# Neural-network predictions for materials that may not exist (not calculations)

Zr4Sb3 (I-43d), Sb and Zr on each other's sites, charge: 0 by ML-r2SCAN+rVV10 -> antisite pair formation energy (nearby sites) 3.64 eV
NiAl (110)–monolayer GaSe interface by ML-r2SCAN+rVV10 with HSE06 band edges (remark: this method failed a lab check) -> n-type Schottky barrier 1.03 eV
fcc palladium, Ga as a dilute alloying solute by ML-r2SCAN -> solution enthalpy referenced to the pure solute element -2.02 eV
Fd3̄m MgRh₂O₄ (110)/Pnma SnS (100) interface by ML-r2SCAN+rVV10 with HSE06 band edges -> VBO (film − the substrate) -0.85 eV
CsLaSnBr6 (P-31c) by ML-HSE06 -> predicted band-gap energy 4.30 eV
amorphous 60.8ZrO₂-28.7HfO₂-10.5La₂O₃ (mol%) by ML-r2SCAN+rVV10 (remark: a learned potential made the glass) -> formation energy -3.72 eV/atom
Ta (100)–monolayer ZrS₃ interface by ML-r2SCAN+rVV10 -> Wad (unrelaxed) 6.49 J m-2
NaZr₅N₇ (Cmcm), (101) slab by ML-r2SCAN+rVV10 -> surface energy σ 1.70 J m-2
PdGa₃ (Pmmn) by ML-PBEsol -> room-temperature resistivity 17.8 μΩ·cm
AgHg₂InTe₄ (I4̄2m), antisite mercury on the silver sublattice (Hg_Ag) by ML-r2SCAN+rVV10 with HSE06 band edges (remark: further charges may be stable) -> transition level ε(+/0) measured from the VBM 0.48 eV
La₅Lu₃Sc₂Co₂₀Ge₂₀ (P4/mmm) by ML-r2SCAN -> bulk modulus B0 116 GPa
MoTaSi (Fmmm), (101) slab by ML-r2SCAN -> surface energy σ 2.62 J m-2
amorphous 92SnO₂-8MgO (mol%) by ML-r2SCAN (remark: a learned potential made the glass) -> static dielectric constant 14.4
Be₂Ge₂As₃P (C2) by ML-r2SCAN -> CBM effective mass 0.36 m0
HgCdTe₂ (P4̄m2), nitrogen on the tellurium site (N_Te) by ML-r2SCAN+rVV10 with HSE06 band edges (remark: further charges may be stable) -> transition level ε(0/−) measured from the VBM 0.01 eV
amorphous Ir65Pb35 oxide by ML-r2SCAN (remark: a learned potential made the glass) -> static dielectric constant 18.4
Er3Si5 on GaN(10-10) by ML-r2SCAN -> interface energy E_int 0.12 J m-2
Fm-3m KCl(100) on Fm-3m GeTe(111) by ML-r2SCAN+rVV10 with HSE06 band edges -> VBO (film − the substrate) -3.30 eV
BaNiAs₂O₇ (P2₁/c) by ML-r2SCAN+U -> shear modulus μ 31.5 GPa
Ba₄Ga₂HfWO₁₂ (P4/m), (130) slab by ML-r2SCAN -> surface energy σ 1.16 J m-2
Zn₅O₄S (Imm2), iron on the zinc site (Fe_Zn) by ML-r2SCAN+rVV10 with HSE06 band edges (remark: further charges may be stable) -> transition level ε(+/0) measured from the VBM 1.74 eV
TaN (110)–monolayer PbI₂ interface by ML-r2SCAN+rVV10 with HSE06 band edges (remark: this method failed a lab check) -> n-type Schottky barrier 1.04 eV
Ta4Bi2P6SF6 (P-1) by ML-r2SCAN -> E_f -1.65 eV/atom
OsSiTe (P21/c) by ML-r2SCAN+rVV10 -> shear modulus μ 111 GPa
pyrochlore gadolinium hafnate, niobium on the hafnium site (Nb_Hf) by ML-r2SCAN with HSE06 band edges (remark: further charges may be stable) -> transition level ε(+/0) measured from the VBM 3.83 eV
AgCrF₄ (P2₁/c), (100) slab, from the bulk band edges by ML-HSE06 -> valence band maximum below the vacuum level 6.40 eV
tungsten monosulfide (WS) (P6₃/m), neutral missing sulfur atom (V_S), S-rich conditions by ML-r2SCAN+D4 -> formation energy 3.04 eV
FeGa₂ (Pnma), (010) slab by an ML model of the study of adsorption in HSE06+D4 (starting from r2SCAN's structures) -> HSE06-D4 Ead of O -0.30 eV
Al₂SeO₆ (P3̄1m), (101̄1) slab by ML-r2SCAN -> surface energy σ 1.36 J m-2
GdHo₂BMoN₂ (P4₂/mnm) by ML-r2SCAN -> E_f -1.20 eV/atom
Zn₄O₂NF (P2₁/m) by ML-r2SCAN and HSE06 -> high-frequency relative permittivity 3.71
amorphous 38.1Al₂O₃-37.4SiO₂-18.7TiO₂-5.8Lu₂O₃ (mol%) by ML-r2SCAN with HSE06's shift (remark: a learned potential made the glass; this method failed a lab check) -> predicted Eg (Tauc) 4.48 eV